## LaDy3Ni2Ge12 (space group I4mm)
ML-r²SCAN results
modulus of elasticity in shear: 49.0 GPa

## amorphous Si₀.₆₆Zr₀.₃₄O₀.₂₇N₁.₁₅₃
ML-r2SCAN with HSE06's shift results
remark: a learned potential made the glass; this method failed a lab check
estimated Tauc bandgap Eg: 3.39 eV

## YSe (yttrium monoselenide) (space group Fm3̄m, #225), Seᵢ migration, path: the easiest
ML-r2SCAN on a learned potential's paths results
migration energy barrier: 0.28 eV

## YTi2Ir3 (space group P4/mmm)
ML-r²SCAN results
formation energy: -0.93 eV atom⁻¹